Estimated by a model fitted to DFT

We ran estimated r2SCAN+rVV10 on a CuInTe2(110)/SiC(110) [F-43m] junction and found that its interface separation energy is 1.44 J/m^2.
When a Mo5Ge3(101)/MnS(100) junction is calculated with estimated r2SCAN+rVV10 (remark: this method failed a lab check: work of separation), the interface separation energy is 1.65 J/m^2.
We ran estimated r2SCAN+rVV10 on an AlP(111)A/YOF(0001) junction and found that its interface separation energy is 1.08 J/m^2.
When a CaPdF6(01-12)/BiTaO4(100) junction is calculated with estimated r2SCAN+rVV10, the interface separation energy is 0.89 J/m^2.
When Fm-3m Ag(110) on Pm-3m HoMg(110) is calculated with estimated r2SCAN+rVV10, the interface separation energy is 2.27 J/m^2.
We ran estimated r2SCAN+rVV10 on a Sn(110)/RbTbSe2(11-20) junction (remark: this method failed a lab check: work of separation) and found that its interface separation energy is 0.57 J/m^2.
When a Sn(101)/TiS3(101) junction is calculated with estimated r2SCAN+rVV10 (remark: this method failed a lab check: work of separation), the interface separation energy is 0.47 J/m^2.
When an AgScSe2(10-10)/InGaO3(0001) junction is calculated with estimated r2SCAN+rVV10, the interface separation energy is 0.97 J/m^2.
We ran estimated r2SCAN+rVV10 on a CoSn(10-10)/WTe2(001) junction and found that its interface separation energy is 0.86 J/m^2.
We ran estimated r2SCAN+rVV10 on an Ag(100)/Cu2ZnGeTe4(001) junction (remark: this method failed a lab check: work of separation) and found that its interface separation energy is 1.32 J/m^2.
We ran estimated r2SCAN+rVV10 on a MoP(10-10)/Gd2BiO2(103) junction and found that its interface separation energy is 1.47 J/m^2.
We ran estimated r2SCAN+rVV10 on Pm-3n Mo3Si(111) on Pm-3n W(100) and found that its interface separation energy is 5.63 J/m^2.
When an YSe(100)/LaInO3(100) junction is calculated with estimated r2SCAN+rVV10 (remark: this method failed a lab check: work of separation), the interface separation energy is 1.58 J/m^2.
We ran estimated r2SCAN+rVV10 on a TlInSe2(110)/FeF2(110) junction and found that its interface separation energy is 0.8 J/m^2.
We ran estimated r2SCAN+rVV10 on P-3m1 Er2O2Se(0001) on I4/mmm Rb2CaH4(001) and found that its interface separation energy is 0.26 J/m^2.
When a TbN(100)/AlP(100) junction is calculated with estimated r2SCAN+rVV10, the interface separation energy is 1.64 J/m^2.